Machine-learning estimates, not calculations

Imm2 Cu2GeTe3(101) on P-3m1 SrMg2Bi2(0001) by estimated r2SCAN+rVV10 (remark: this method failed a lab check: work of separation) => ideal work of separation 0.7 J/m^2
rock-salt ThP (100) covered by hexagonal CrSb (0001) by estimated r2SCAN+rVV10 => ideal work of separation 1.7 J/m^2
hexagonal ZnO (11-20) covered by cubic LaZn (110) by estimated r2SCAN+rVV10 (remark: this method failed a lab check: work of separation) => ideal work of separation 2.1 J/m^2
hexagonal AuSn (10-11) covered by bcc K (111) by estimated r2SCAN+rVV10 => ideal work of separation 1.2 J/m^2